These calculated values have been blurred a little, so none is exact.

For reference, the approximate HSE06 with spin–orbit coupling E_seg (bulk → site) for Se for Si in the film (site 1, with 2 Ti and 4 Si as neighbours) at a contact of amorphous Ti0.50Si0.50 on Si, wide sample 4 is -3.30 eV.
Estimated hole barrier height for a LaZn5(10-10) [P6/mmm] contact on CdS(10-10) [P63mc] (remark: this method failed a lab check: a barrier's change between two metals on one substrate) (approximate r2SCAN+rVV10 with HSE06 band edges): about 2.3 eV.
Going by approximate r²SCAN, the 3D migration energy E_m (upper bound) for aluminum-vacancy-assisted migration of aluminum-site beryllium in wurtzite AlN (P63mc, net charge -4) (remark: The guest and the vacancy have formal charges of one sign, so they may repel, and be kept together only by the definition) should be 2.65 eV.
Next is a nearest-neighbor Cl_Se–V_Se pair in zinc-blende ZnSe (F-43m) (remark: the host may rearrange around Cl_Se–v_Se(0)), where approximate HSE puts the binding energy (> 0 is attractive) for neutral pair from neutral constituents at 0.67 eV.
Within approximate r2SCAN with HSE06 band edges, the hole barrier height for the VCoSi/CdSe(0001) interface (remark: this method failed its lab check) comes to about 2.31 eV.
For the (-1/-2) charge transition level above the VBM of Sr on Hf's site next to Sr on Hf's site in HfO2 (Pca21), approximate HSE yields 0.9 eV.
